Rough figures, taken from calculations and perturbed at random

[approximate HSE06] monoclinic ZrO2, W substituting for Zr: transition level below conduction band (+2/+1) = 2.11 eV
[approximate HSE06] rock-salt MgO, B on Mg's site next to N on O's site: transition level below conduction band (0/-2) = 0.2 eV
[approximate HSE06] 4H-SiC [P63mc], 1NN complex of F at a site normally held by C with a vacant C site: transition level below conduction band (+3/+2) = 2.54 eV
[approximate HSE06] α-quartz SiO2, complex of a S atom occupying an O site and a missing Si atom (remark: S_O–v_Si(-4) may not be converged): energy of the -2/-4 transition below the conduction band bottom = 0.02 eV
[approximate HSE06] monoclinic HfO2 [P21/c], nearest-neighbor pair of a V_O vacancy and a Nb atom occupying a Hf site: -2/-3 level below the conduction band minimum = -0.45 eV
[approximate HSE06] zinc-blende GaP [F-43m], substitutional Si on the Ga site as a nearest neighbour of a vacant Ga site (remark: Si_Ga–v_Ga can rearrange into a lower defect): +1/0 level below the conduction band minimum = 1.34 eV
[approximate HSE06] sapphire (Al2O3), substitutional Ga on the Al site with Zn occupying one Al site as its nearest neighbour: distance of the +1/0 level below the conduction band = 8.43 eV
[approximate HSE06] zinc-blende SiGe [F-43m], As at a site normally held by Si paired with the Si vacancy at nearest-neighbour distance, an ordered alloy (remark: As_Si–v_Si(+1) can rearrange into a lower defect; As_Si–v_Si(0) can rearrange into a lower defect): +1/0 thermodynamic level below the CBM = 0.43 eV
[approximate HSE06] crystalline InGaZnO4, with Ga and Zn ordered in rows, missing O atom beside Ga in place of one Zn atom: depth of the +3/+1 level below the CBM = 0.52 eV
[approximate HSE06] HfZrO4 [Pc], Mg_Hf-Ti_Hf pair, an ordered alloy: energy of the 0/-2 transition below the conduction band bottom = 4.99 eV
[approximate HSE06] zircon (ZrSiO4), nearest-neighbour configuration of F substituting for O and Al at a site normally held by Si: charge transition level (+1/0) below the conduction band minimum = 5.87 eV
[approximate HSE06] wurtzite ZnO, V_O defect directly beside a single O vacancy: +2/0 thermodynamic level below the CBM = 0.54 eV
[approximate HSE06] A-La2O3, nitrogen substituting for oxygen next to nitrogen in place of one oxygen atom (remark: a level of N_O–N_O may be missing): +3/+2 thermodynamic level below the CBM = 3.21 eV